Learned estimates of DFT results for possibly hypothetical materials:

Ni₃Se₈Ta₂ (No. 55), 300 K; ML-DFT-r2SCAN; heat capacity weighted anharmonic linewidth percent of frequency 0.6
Ru₂Sr₂Y (No. 15); ML-DFT-r2SCAN; elastic constant (C44) 24 GPa